Estimates, from a fitted model

# ML-estimated linear thermal expansion coefficient [10⁻⁶/K]; ML-estimated formation enthalpy [eV/atom]; ML-estimated Young's modulus [GPa]
Cu1 O2 Pt1 5.8 -0.67 136
O3 Pt1 Si1 7.8 -1.93 101
Mg0.05Fe0.95O 13 -1.50 143
Hf0.1W0.9 5.0 -0.05 354
Co3 O11 Ru1 Y3 8 -2.43 202
Ba1 Ga2 S6 Sn1 11 -1.16 52
Ce1 Nb1 [Pm-3m, no. 221] 7.8 0.00 53
Fe2 Mo1 O6 9 -1.78 180